Estimates, from a fitted model

Columns: ML-estimated Debye temperature [kelvins]; ML-estimated highest phonon frequency [cm^-1]; ML-estimated energy of formation [eV/atom]
Fe1.23Rh0.77 = 360, 250, -0.14
Hf2ScGa3GePd2 = 303, 260, -0.81
Fe2Ni0.97As0.03Ga = 361, 270, -0.21
NbPt3Ge = 231, 240, -0.60
CoPrGe2 = 324, 270, -0.67
hexagonal Sn5La (P6/mmm) = 199, 150, -0.40
Cmcm CeRhPt1.6Sn0.4 = 206, 230, -0.92
Zr2Ni0.77Fe0.23 = 225, 210, -0.33
Na2MnP1.25V3.75O15 = 431, 1100, -2.40
Ni2MgCe = 241, 270, -0.31
tetragonal Pd5CoSc (P4/mmm) = 312, 240, -0.45
Fe9Co6Si3C = 444, 480, -0.24
Fe0.3Zn1.85Ir5B2 = 306, 540, -0.29
GeAu3O4 = 204, 710, -0.54
Re2Ta4Te8 = 154, 240, -0.41
Ti4Sr3Ge8 = 328, 280, -0.63
tetragonal Zn2MnCa2As2O2 (I4/mmm) = 273, 470, -1.57
BaHClO = 221, 2300, -2.39
Cs2EuP2 = 147, 320, -0.85
Ta3Sb2 = 231, 220, -0.22
Nb7Cr3B8 = 719, 710, -0.69
Sc2Si3Pb3O12 = 415, 1000, -2.76
Sr0.4Mn0.6Si2 = 484, 440, -0.30
Pd5Ir3Ti4 = 330, 260, -0.68
hexagonal ZrPr3Sb5 (P6_3/mcm) = 234, 190, -1.16
TmAs2Au = 214, 200, -0.78
I4/mmm PdC2 = 398, 1400, 0.34
CsS2 = 132, 540, -0.86
cubic Pd15Cr2Se15 (Pm-3m) = 215, 270, -0.38
VAlPd2 = 260, 280, -0.49
Si3Mo4F = 492, 520, -0.64
orthorhombic Bi3RhCr (Cmmm) = 117, 210, -0.12